Estimated by a model fitted to DFT

At the ML-HSE06 hybrid DFT level, W on Hf's site next to a vacancy of Hf in HfZrO4 (Pc) (an ordered alloy) shows an E$_{bind}$ for W$_\text{Hf}^{0}$ + V$_\text{Hf}^{4-}$ -> (W$_\text{Hf}$-V$_\text{Hf}$)$^{4-}$ (> 0 is attractive) of 0.17 eV.
According to surrogate HSE06 hybrid DFT, interstitial Cr next to interstitial K in CaF2 (Fm-3m) has an E$_{bind}$ for Cr$_\text{i}^{2+}$ + K$_\text{i}^{+}$ -> (Cr$_\text{i}$-K$_\text{i}$)$^{3+}$ (> 0 is attractive) of -0.67 eV.